Surrogate-model predictions

| crystal | theory | remark | work of separation [J/m²] |
|---|---|---|---|
| t-HfO2(101) with a Mo2GaC(10-12) overlayer | surrogate r2SCAN+rVV10 | this method failed a lab check: work of separation | 1.3 |
| cubic HfO2(111) with an YGa2(0001) overlayer | surrogate r2SCAN+rVV10 | this method failed a lab check: work of separation | 1.5 |
| PbSe(100) with a FeRh(111) overlayer | surrogate r2SCAN+rVV10 | this method failed a lab check: work of separation | 1.6 |
| RuAl2(001) with a ScAlN2(010) [wurtzite (10-10)] overlayer | surrogate r2SCAN+rVV10 | - | 2.2 |
| Fm-3m Li2S(111) on P-3m1 MgI2(0001) | surrogate r2SCAN+rVV10 | - | 0.2 |
| hexagonal GaN(10-10) with a NbBO4(110) overlayer | surrogate r2SCAN+rVV10 | - | 0.9 |
| Pm-3m MgPd(110) on P-6m2 WN(10-10) | surrogate r2SCAN+rVV10 | - | 1.7 |
| Pm-3m YPd3(110) on I4/mcm Ta5Si3(110) | surrogate r2SCAN+rVV10 | - | 4 |
| cubic HfO2(110) with a FeNi(001) overlayer | surrogate r2SCAN+rVV10 | this method failed a lab check: work of separation | 2.1 |
| AgGaS2(103) with a Ti3Al(20-21) overlayer | surrogate r2SCAN+rVV10 | this method failed a lab check: work of separation | 2.8 |
| R-3 CaSnF6(01-12) on Fm-3m K2S(111) | surrogate r2SCAN+rVV10 | - | 0.3 |
| BaBiO3(111) with a Dy(10-11) overlayer | surrogate r2SCAN+rVV10 | this method failed a lab check: work of separation | 4.8 |
| TaAs2(20-1) with a VIr3(100) overlayer | surrogate r2SCAN+rVV10 | - | 3.9 |
| Fm-3m Ar(100) on Fm-3m CdO(100) | surrogate r2SCAN+rVV10 | - | 0.2 |
| YAlO3(110) with a LuIr2(111) overlayer | surrogate r2SCAN+rVV10 | this method failed a lab check: work of separation | 2.3 |
| CaO(100) with a RuS2(100) overlayer | surrogate r2SCAN+rVV10 | - | 0.5 |
| RuSi(110) with a TaNi2(112) overlayer | surrogate r2SCAN+rVV10 | this method failed a lab check: work of separation | 4.8 |
| MgCl2(0001) with an AgScO2(11-20) overlayer | surrogate r2SCAN+rVV10 | - | 0.3 |
| MgCN2(01-12) with a MgTiO3(01-12) overlayer | surrogate r2SCAN+rVV10 | - | 1 |
| AuSn4(110) with a MgAu(110) overlayer | surrogate r2SCAN+rVV10 | - | 1.3 |
| Pnma LaScO3(100) on Pnma La2TiO5(100) | surrogate r2SCAN+rVV10 | - | 1.9 |
| Xe(110) with a hexagonal NbN(10-10) overlayer | surrogate r2SCAN+rVV10 | this method failed a lab check: work of separation | 0.2 |
| CoAl(110) with a cubic La(110) overlayer | surrogate r2SCAN+rVV10 | - | 2.7 |
| Pb(111) on HfN(001) (rock salt structure) | surrogate r2SCAN+rVV10 | this method has passed no lab check, and failed one on pairs that react | 1.5 |